Wherever a method is named below, the value is a machine-learned estimate of what it would give, not a calculation or measurement. Some random noise has been added.

Note that the ML-estimated r2SCAN best-site segregation energy for the Cr$_{3}$Si/Si (001) heterointerface hosting the Au interstitial (remark: an idealized interface) is -1.8 eV.
ML-estimated r2SCAN predicts the segregation energy per atom (most stable interface position minus a position inside the semiconductor) for substitutional Bi on the Ge site at the plane of contact between VSi$_{2}$ and Ge (111) (remark: an idealized interface) to be -1.01 eV.
For the total binding energy (energy released on assembling the neutral cluster from isolated neutral defects) of the vacancy-dopant cluster Sb2SnV in diamond cubic Si (Fd-3m, No. 227), ML-estimated HSE06 yields 3.9 eV.
We report the ML-estimated HSE06 binding energy (positive if they attract) (between neutral defects) for interstitial N next to interstitial Zr in zinc-blende GaP (F-43m) as 3.17 eV.
The value we adopt for the ML-estimated HSE06 pairing energy for neutral pair from neutral constituents (energy cost of separating the pair) of P on N's site next to Ru on Ga's site in wurtzite GaN (P63mc) is about 2.23 eV.
The predicted separation energy per unit area (after relaxation, impurity kept on the side that minimizes the energy) for Pd (001) on YOF (0001) (rhombohedral oxyfluoride structure) with 0.80 ML of F trapped beneath the film (remark: not checked against measurements), using ML-estimated r2SCAN, is 0.4 J/m².
ML-estimated HSE06 | the Te_O–Hf_Zr complex in zircon-type ZrSiO₄ | binding energy E_b (energy cost of separating the pair) for neutral defects | 0.8 eV
For the In-on-Si substitution in the interfacial region of Nb$_{3}$Rh/Si (001) (remark: an idealized interface), the best-site segregation energy (interface minus semiconductor interior) at the ML-estimated r2SCAN level of theory is -1.3 eV.
The ML-estimated r2SCAN prediction for the relaxed work of separation (cost per unit area of detaching the film, with the impurity on the more favourable face) of Cr (110) bonded to C-terminated WC (0001) (tungsten carbide structure) with B at a coverage of 0.79 ML in between (remark: not checked against measurements) is 4.1 J/m².
